Properties predicted by machine learning for real and hypothetical materials

[ML-DFT (r2SCAN)] orthorhombic calcium gold aluminum germanide (Ca2Au3Al4Ge2) (Cmmm): 66 component of the elastic stiffness tensor in Voigt notation = 38 GPa
[ML-DFT (r2SCAN)] tetragonal Pt-Bi-Sn compound Pt5BiSn (P4/mmm): 66 component of the elastic stiffness tensor in Voigt notation = 65 GPa
[ML-DFT (r2SCAN)] Mg3Ni2GeP25 (Fmmm): 66 component of the elastic stiffness tensor in Voigt notation = 37 GPa
[ML-DFT (r2SCAN)] tetragonal Ti-Nb-Pd compound TiNb2Pd (P4_2/mmc): 66 component of the elastic stiffness tensor in Voigt notation = 62 GPa
[ML-DFT (r2SCAN)] tetragonal AgCuNb2Ti8Hf8 (P4/mmm): 66 component of the elastic stiffness tensor in Voigt notation = 35 GPa
[ML-DFT (r2SCAN)] monoclinic scandium gallium germanide (Sc2GaGe) (P2_1/m): 66 component of the elastic stiffness tensor in Voigt notation = 66 GPa
[ML-r2SCAN+rVV10] tetragonal copper indium telluride (Cu2InTe2) (I4/mmm): 66 component of the elastic stiffness tensor in Voigt notation = 20 GPa
[ML-DFT (r2SCAN)] Y18Mg5AlAs10Au2 (F222): 66 component of the elastic stiffness tensor in Voigt notation = 45 GPa